Rough figures, taken from calculations and perturbed at random

[approximate HSE06] α-Al2O3 (space group R-3c), C on the O sublattice directly beside Hf occupying one Al site: ε(+2/+1) referenced to the valence band edge = 2.72 eV
[approximate HSE06] cubic Y2O3 (space group Ia-3), Ge replacing an Y atom paired with a H interstitial: +2/0 thermodynamic level (from VBM) = 2.71 eV